Estimated by a model fitted to DFT

According to estimated r2SCAN, vacancy-mediated cobalt diffusion in Au (space group Fm-3m) (fcc, on Au's site, paired with a vacancy of Au) has a migration energy of 0.56 eV.
At the ML-HSE06 level, the In_i-Mn_i complex in zinc-blende InP shows a binding energy of the pair in charge state 0 of 0.54 eV.
At the ML-predicted HSE06 level, Na on Ge's site next to Zn on Ge's site in rutile GeO2 (remark: shallow levels aren't counted) shows a thermodynamic -3/-4 level above the valence band of 2.37 eV.
At the surrogate HSE06 level, an extra O atom between lattice sites directly beside Bi occupying one Ge site in germanium shows a complex binding energy for total charge +1 of 0.01 eV.
According to ML-predicted r2SCAN, Fe hopping via vacancies in Al2O3 (space group R-3c) (corundum, on Al's site, paired with a vacancy of Al, charge +2) has a migration barrier of 3.14 eV.
According to ML-estimated HSE06, mobile interstitial Mo with charge +3 in AlN (wurtzite) has a migration energy of 2.25 eV.
According to ML-HSE06, Bi migration by the interstitial mechanism in HfO2 (space group Pca21) (polar orthorhombic, charge +5) has a migration energy of 2.59 eV.
At the ML-HSE06 level, a complex of Cd in place of one Zr atom and substitutional Li on the Zr sublattice in monoclinic ZrO2 shows a complex binding energy with E_F at mid-gap of -0.87 eV.
According to ML-estimated HSE06, Ge substituting for Zr with the Li-on-Hf substitution as its nearest neighbour in Hf0.5Zr0.5O2 in hafnia's polar orthorhombic form, with Hf and Zr in alternate (001) planes has a stabilization energy of the pair in Ge_Zr(+1) + Li_Hf(0) → Ge_Zr–Li_Hf(+1) of 0.8 eV.
At the ML-r2SCAN level, Ga-site Ta with an adjacent Ga vacancy with charge -2 in GaAs (zinc-blende) shows a rate-limiting migration barrier of 1.99 eV.
According to ML-r2SCAN, S on O moving with a neighbouring V_O, q = 0 in wurtzite BeO has a migration barrier of 5.15 eV.
According to ML-predicted HSE06, P on O's site next to a vacancy of Ti in tetragonal SrTiO3 has a binding energy of the pair in charge state -1 of 2.58 eV.
At the ML-HSE06 level, one Mn atom in an interstitial position in the first coordination shell of an interstitial F atom in rhombohedral LaAlO3 (space group R-3c) shows a E_B (neutral) of 3.23 eV.
At the estimated HSE06 level, Ga on Si's site next to Te on C's site in 4H-SiC shows a pair binding energy at total charge +1 of 1.33 eV.
According to ML-r2SCAN, mobile interstitial Ta in the +2 charge state in MoS2 (space group P63/mmc) (bulk 2H) has a migration energy of 1.54 eV.
According to ML-estimated HSE06, the Ca_Sn-Te_O complex in rutile SnO2 (space group P42/mnm) has a binding energy associated with Ca_Sn(-1) + Te_O(0) → Ca_Sn–Te_O(-1) of 1.65 eV.
At the surrogate HSE06 level, the nearest-neighbour configuration of the N-on-S substitution and one Ga atom in place of a host W atom in 2H-WS2 (remark: shallow levels aren't counted) shows a thermodynamic -2/-3 level above the valence band of 1.08 eV.
At the ML-estimated HSE06 level, Ag in place of one La atom paired with Zr replacing a La atom in hexagonal La2O3 shows a binding energy evaluated at the conduction band's bottom of 0.2 eV.
At the estimated r2SCAN level, chlorine migration by the interstitial mechanism in ZnS (space group F-43m) (zinc-blende, charge +3) shows a migration enthalpy of 1.27 eV.
At the ML-estimated HSE06 level, P on Sc's site next to Ti on Sc's site in C-type Sc2O3 shows a complex binding energy with E_F at mid-gap of 0.1 eV.
According to ML-estimated HSE06, C on Si's site next to P on Si's site in diamond cubic Si (space group Fd-3m) has a neutral-state association energy of -0.09 eV.
At the surrogate HSE06 level, a nearest-neighbor pair of As on the O site and substitutional As on the Cu sublattice in Cu2O (space group Pn-3m) (remark: shallow levels aren't counted) shows a location of ε(0/-1) above the valence band edge of 1.84 eV.
At the ML-predicted HSE06 level, a complex of the C_O substitutional defect and one O atom in an interstitial position at nearest-neighbour separation in c-In2O3 (remark: shallow levels aren't counted) shows a ε(+4/+2) above the valence band maximum of 1.83 eV.
At the ML-HSE06 level, one Sn atom in place of a host Ti atom immediately neighbouring Y substituting for Ti in anatase TiO2 shows a binding energy when E_F lies at the conduction band's bottom of -0.06 eV.
At the ML-predicted HSE06 level, the Na_i defect and Ga occupying one O site side by side in α-quartz SiO2 (space group P3221) (remark: shallow levels aren't counted) shows a depth of the +2/+1 level below the CBM of 5.3 eV.
According to surrogate r2SCAN, As migration by the vacancy mechanism in TiSi2 (space group Fddd) (C54, on Ti's site, paired with a vacancy of Ti) has a rate-limiting migration barrier of 3.73 eV.
According to surrogate HSE06, rhenium substituting for hafnium beside gallium in place of one silicon atom in HfSiO4 (space group I41/amd) (remark: shallow levels aren't counted) has a E_C − ε(-1/-2) of 1.57 eV.
According to surrogate r2SCAN, interstitially diffusing Zr [+4] in ZnSe (zinc-blende) has a long-range migration barrier of 1.8 eV.
At the estimated HSE06 level, Re substituting for Ga and Zn at a site normally held by Ga on neighbouring sites in monoclinic Ga2O3 (remark: shallow levels aren't counted) shows a +3/+2 thermodynamic level (from VBM) of 1.28 eV.
According to estimated HSE06, the first-neighbour pair formed by an empty Ce lattice site and a single C atom replacing Ce in ceria (CeO2) (space group Fm-3m) (remark: shallow levels aren't counted) has a thermodynamic charge transition level (-1/-2) from the valence band of 1.36 eV.
At the ML-estimated HSE06 level, a complex of Sc at a site normally held by Ga and interstitial N at nearest-neighbour separation in wurtzite GaN shows a fixed-charge binding energy (q = +1) of 0.21 eV.
At the ML-predicted HSE06 level, the Lu_Si-O_N complex in β-Si3N4 (remark: shallow levels aren't counted) shows a thermodynamic charge transition level (+1/0) from the valence band of 0.16 eV.